ML-r2SCAN+rVV10 predicts that Ba(110) deposited on TiSi-terminated Ti5Si3(10−11) (remark: this method failed a lab check) has a W_sep of 1.7 J/m^2.

ML-r2SCAN+rVV10 predicts that RuAl(110) deposited on Y2Si2O7(110) (remark: this method failed a lab check) has a W_sep of 1.1 J/m^2.

ML-r2SCAN+rVV10 gives Os(0001) deposited on NiSi2(110) (remark: this method failed a lab check) a W_sep of 4.4 J/m^2.

ML-r2SCAN+rVV10 gives Pd(111) deposited on KBr(110) (remark: this method failed a lab check) a W_sep of 0.7 J/m^2.

ML-r2SCAN+rVV10 predicts that Ag(111) deposited on NiSi(111) (remark: this method failed a lab check) has a W_sep of 2.2 J/m^2.

ML-r2SCAN+rVV10 gives RuAl(110) deposited on AlPO4(10−12) (remark: this method failed a lab check) a W_sep of 0.8 J/m^2.

ML-r2SCAN+rVV10 gives RuAl(110) on Si2N2O(010) (sinoite structure) (remark: this method failed a lab check) a W_sep of 2.4 J/m^2.

ML-r2SCAN+rVV10 gives Co(0001) deposited on V-terminated SrVO3(001) (remark: this method failed a lab check) a W_sep of 1.9 J/m^2.

ML-r2SCAN+rVV10 predicts that CuAu(101) deposited on V-terminated VB2(0001) (remark: this method failed a lab check) has a W_sep of 4.1 J/m^2.

ML-r2SCAN+rVV10 predicts that Ca(111) deposited on LaInO3(010) (remark: this method failed a lab check) has a W_sep of 3.2 J/m^2.

ML-r2SCAN+rVV10 predicts that Bi(0001) deposited on WO2(111) (remark: this method failed a lab check) has a W_sep of 0.6 J/m^2.

ML-r2SCAN+rVV10 gives Fe(110) deposited on SrHfO3(001) (remark: this method failed a lab check) a W_sep of 1.8 J/m^2.